Compound	Symmetry	System	Method	Remark	Result
intermetallic Ca2Mg3Zn4	C2/c, No. 15	-	ML-r2SCAN meta-GGA	-	plasma frequency 4.41 eV
amorphous SiO2/HfO2 with an oxide layer of 75% Ga and 25% Ce	-	-	ML-r2SCAN meta-GGA	a learned potential made the glass; this method failed a lab check; the HfO2 is largely crystalline	threshold shift -0.109 V
intermetallic Ni2RuCr6	Cmcm, No. 63	(101) facet	ML-r2SCAN meta-GGA	-	work function 4.24 eV
Ca1 Cu1 Ru3 Sn1 Zn1	R3m, No. 160	(10-14) facet	ML-r2SCAN meta-GGA	-	work function 3.90 eV
Al1 Ge2 Na1 O6	C2/c, No. 15	(110) facet	ML-r2SCAN+rVV10	-	ionization potential 7.60 eV
NaAlSi5	P1	-	ML-HSE06 hybrid DFT	-	predicted band gap 0.74 eV
intermetallic Y8CoGaRh2	Cmmm, No. 65	-	ML-r2SCAN meta-GGA	-	formation energy -0.42 eV per atom
Ag3 S8 Te1 Y3	P1, No. 1	-	ML-HSE06 hybrid DFT	-	predicted band gap 1.73 eV
amorphous Mg0.7Be0.3O on top of GaN	-	-	ML-r2SCAN with hybrid band edges	a learned potential made the glass; this method failed a lab check	electron barrier 1.50 eV
titanium rhodium arsenide TiRhAs	Pnma, No. 62	(210) facet	ML-r2SCAN meta-GGA	-	surface energy 1.48 J/m²
Cs2CaP2S6	P21/c	(10-2) surface	ML-r2SCAN+rVV10	-	ionization potential 4.94 eV
Ge1 O5 Ru2	I4_1/amd, No. 141	-	ML-r2SCAN meta-GGA	-	plasma frequency 1.55 eV